Estimates, from a fitted model

Columns: ML-estimated band-gap energy [eV]; ML-estimated melting point [K]
hexagonal Be<sub>2</sub>SbN<sub>3</sub> (P6<sub>3</sub>mc, No. 186): 3.10 1673
lead cobalt tungsten oxide Pb<sub>1.6</sub>Co<sub>0.4</sub>WO<sub>5</sub>: 2.48 1334
copper niobium sulfide Cu<sub>2</sub>Nb<sub>4</sub>S<sub>11</sub>: 0.90 1319
barium hafnium sulfide Ba<sub>3</sub>HfS<sub>7</sub>: 2.36 1563
Ba<sub>3</sub>Ho<sub>2</sub>O<sub>4.9</sub>Te<sub>0.1</sub>Cl<sub>2</sub>: 4.69 1871
CoVIO<sub>6</sub>: 2.19 951
RbCo<sub>2</sub>B<sub>3</sub>O<sub>7</sub>: 3.35 1351
NaMg<sub>2</sub>Y<sub>0.01</sub>Ga<sub>0.99</sub>O<sub>4</sub>: 5.04 1920
Cu2NiGeSe4: 1.12 944
FeZrSe3: 0.66 1422
MnGaBO<sub>4</sub>: 4.24 1613
Cs<sub>3</sub>Sb<sub>0.6</sub>Bi<sub>1.4</sub>Br<sub>9</sub>: 2.44 955
cesium samarium barium selenide CsSmBaSe<sub>3</sub>: 2.83 1615
PNi<sub>2</sub>GdO<sub>6</sub>: 4.34 1796
cubic RuSi<sub>0.91</sub>Ge<sub>0.09</sub> (P2<sub>1</sub>3, No. 198): 0.33 1964
nickel niobium oxide Ni<sub>0.95</sub>Nb<sub>0.05</sub>O: 3.66 2077
As<sub>2</sub>BiDyO<sub>8</sub>: 3.72 1472
cubic Ag<sub>6</sub>PS<sub>5</sub>I (F-43m, No. 216): 1.97 970
rhombohedral Eu<sub>2</sub>BN<sub>2</sub>Cl (R-3m, No. 166): 1.90 1524
calcium iron bismuth oxide Ca<sub>2</sub>FeBiO<sub>6</sub>: 1.81 1762
thallium palladium iodide TlPdI<sub>3</sub>: 1.19 639
Cu2P7O12: 2.90 738
Mn<sub>3</sub>SnBrN<sub>3</sub>: 1.73 1442
Ag<sub>1.97</sub>Li<sub>0.03</sub>S<sub>4</sub>SiZn: 3.20 1206
AsF3: 6.23 299
K<sub>3</sub>Nb<sub>2</sub>PSe<sub>11</sub>: 1.58 933
La<sub>3</sub>AsS<sub>4.9</sub>O<sub>0.1</sub>Br<sub>2</sub>: 2.84 1332
Ta<sub>3</sub>CdBr<sub>15</sub>Cl<sub>2</sub>: 2.54 568
lanthanum chromium bromide La<sub>0.5</sub>Cr<sub>0.5</sub>Br<sub>3</sub>: 2.20 858
CCs<sub>6</sub>BF<sub>4</sub>N<sub>3</sub>: 3.81 807
Pr<sub>1.3</sub>Nd<sub>0.7</sub>TeO<sub>2</sub>: 2.45 2139
Ba2In2Se1.5S3.5: 2.60 1331